Rough figures, taken from calculations and perturbed at random.

For a bilayer with WSeS on top of HfS2 (remark: this method failed a lab check: barrier for holes), we find the approximate r2SCAN+rVV10 with HSE06 band edges hole barrier from the lower sheet into the upper to be -0.5 eV.
The hole barrier from the lower sheet into the upper for a bilayer with GaSe on top of Mo0.5W0.5Se2 (remark: this method failed a lab check: barrier for holes), according to approximate r2SCAN+rVV10 with HSE06 band edges, is about 0.7 eV.
The approximate r2SCAN+rVV10 with HSE06 band edges functional places the hole barrier from the lower sheet into the upper for a bilayer with ZrNCl on top of BiClTe (remark: this method failed a lab check: barrier for holes) at about 1.9 eV.
In approximate r2SCAN+rVV10 with HSE06 band edges, the hole barrier from the lower sheet into the upper associated with a bilayer with MgAl2Se4 on top of MoTe2 (remark: this method failed a lab check: barrier for holes) is 0.13 eV.
The table lists the approximate r2SCAN+rVV10 with HSE06 band edges hole barrier from the lower sheet into the upper for a bilayer with InSe on top of HfS2 (remark: this method failed a lab check: barrier for holes) as -0.54 eV.
The table lists the approximate r2SCAN+rVV10 with HSE06 band edges hole barrier from the lower sheet into the upper for a bilayer with BiOCl on top of MoSi2N4 (remark: this method failed a lab check: barrier for holes) as 1.69 eV.
If you need the hole barrier from the lower sheet into the upper for a bilayer with Mo0.25W0.75Te2 on top of HfSSe (remark: unreliable, as it has next to no gap; this method failed a lab check: barrier for holes), approximate r2SCAN+rVV10 with HSE06 band edges gives -1.5 eV.
At the approximate r2SCAN+rVV10 with HSE06 band edges level, the hole barrier from the lower sheet into the upper for a bilayer with ZrSe3 on top of HfS2 (remark: this method failed a lab check: barrier for holes) is -1.0 eV.
[approximate r2SCAN+rVV10 with HSE06 band edges] The hole barrier from the lower sheet into the upper for a bilayer with GeH on top of PtTeSe (remark: this method failed a lab check: barrier for holes) is -1.2 eV.
The approximate r2SCAN+rVV10 with HSE06 band edges data give the hole barrier from the lower sheet into the upper for a bilayer with MgCl2 on top of WS2 (remark: this method failed a lab check: barrier for holes) as about 3.5 eV.
Evaluating the hole barrier from the lower sheet into the upper for a bilayer with ZrSeS on top of WS2 (remark: this method failed a lab check: barrier for holes) with approximate r2SCAN+rVV10 with HSE06 band edges gives about 0.18 eV.
The hole barrier from the lower sheet into the upper that approximate r2SCAN+rVV10 with HSE06 band edges assigns to a bilayer with Mo0.75W0.25S2 on top of HfSSe (remark: this method failed a lab check: barrier for holes) is about 0.12 eV.
For the hole barrier from the lower sheet into the upper of a bilayer with MgPSe3 on top of WSe2 (remark: this method failed a lab check: barrier for holes), approximate r2SCAN+rVV10 with HSE06 band edges yields 1.98 eV.
Here the hole barrier from the lower sheet into the upper for a bilayer with PbO on top of SrFI (remark: this method failed a lab check: barrier for holes) is given by approximate r2SCAN+rVV10 with HSE06 band edges as about -2.28 eV.
